formula; symmetry; case; method; result
Ga2NO7Tb; C2, #5; at 300 K; ML-DFT (r2SCAN); lattice thermal diffusivity 1.14 mm²/s
Ge/Si0.96875Ge0.03125 on Si0.25Ge0.75(001); -; -; ML-HSE06+SOC; estimated second layer's gap 0.623 eV
Sn4Zr5; P6_3/mcm, #193; neutral zirconium vacancy, Zr-rich; ML-DFT (r2SCAN); change of net moment 0.00 μB
AgBi2NaS4; Imma, #74; -; ML-r2SCAN shifted to the HSE06 gap; direct absorption at 589 nm 3.7 per μm
Cu3Ho7NiPt15; P-3m1, #164; -; ML-DFT (r2SCAN); reflectance (550 nm) 55.7 %
Al2CuGaSe4; I-42m, #121; (103) face, from the bulk band edges; ML-hybrid DFT (HSE06); electron affinity 3.63 eV
GaO3Rh; P6_3/mmc, #194; -; ML-r2SCAN shifted to the HSE06 gap; onset of direct absorption at 1 per μm 3.60 eV
GeMgN4Y2; I-42m, #121; -; ML-r2SCAN shifted to the HSE06 gap; estimated onset above band gap 0.368 eV
Os(0001)/cubic TaN(100), coincidence cell 2; -; -; ML-r2SCAN+rVV10; contact potential 2.40 eV
Ba4O12PuRe2; Cm, #8; -; ML-r2SCAN shifted to the HSE06 gap; efficiency of an ideal solar cell 0.5 μm thick by direct absorption 26.1 %
AgS2V; P6_3/mmc, #194; -; ML-DFT (r2SCAN); interband ε2 (1 eV) 11.3
BaF8IrRb2; C2/c, #15; -; ML-r2SCAN shifted to the HSE06 gap; direct absorption at 589 nm 0.1 per μm